Estimates, from a fitted model

# ML-estimated band-gap energy [electron-volts]; ML-estimated thermal conductivity [W/(m K)]
cesium beryllium mercury selenide (Cs2Be0.02Hg2.98Se4) 2.10, 0.307
europium copper sulfide (Eu2CuS3) 1.62, 1.60
SrLi2GeO4 5.73, 3.54
RbDy2I7 3.56, 0.454
strontium aluminum sulfide (SrAl2S4) 4.96, 2.29
Co0.14Ni0.86GeO3 3.57, 5.2
LaAs2SbO8 4.22, 2.32
RbLi2NiO2 1.57, 1.92
iron nickel iodide (Fe0.05Ni0.95I2) 2.24, 1.90
lithium bismuth lead selenide (LiBi3PbSe6) 0.35, 0.62
nickel tin sulfide (NiSn2S5) 1.10, 2.25
GdSb0.75As0.25O4 4.42, 4.67
ZnTi2P2O10 3.40, 2.72
AlSb2Se4H 1.56, 1.02
magnesium nickel oxide (Mg0.09Ni0.91O) 3.86, 14.4
Pb2Ti3.76La0.24O9F2 3.16, 1.54